1. Fm-3m NbN(100) on Cmcm Ta3N5(110): ML-r²SCAN+rVV10 with HSE06 band edges (remark: this method failed a lab check) n-type barrier height 0.2 eV
2. Eu-Tl compound Eu3Tl (space group #194): ML-r²SCAN+rVV10 shear modulus 14 GPa
3. β-Al1.25Ga0.75O3/β-Al0.75Ga1.25O3 on β-Al1.25In0.5Ga0.25O3(010): an ML model of a dielectric-dependent hybrid + spin-orbit coupling (remark: this method failed a lab check) ΔEv (β-Al1.25Ga0.75O3 relative to β-Al0.75Ga1.25O3) -0.1 eV
4. tetragonal Ba4Sb2O(001) grown on monoclinic MgMoO4(110): ML-r²SCAN+rVV10 (remark: this method failed a lab check) separation work 0.6 J m⁻²
5. scandium oxide Sc2O3 (space group #12), zirconium dopant on a scandium site: ML-r²SCAN with HSE06 band edges (remark: further charges may be stable) charge-state transition level (0/+1) referenced to the VBM 4.7 eV
6. NaEuF4 (space group P2/c): ML-HSE06 estimated band gap Eg 4.9 eV
7. amorphous Se0.63Si0.2Ta0.17: ML-r²SCAN+rVV10 (remark: a learned potential made the glass) mass density (ρ) 5.0 g cm⁻³
8. La-Al-Zn compound LaAlZn3 (space group #63), (101) slab: ML-r2SCAN work function 3.8 eV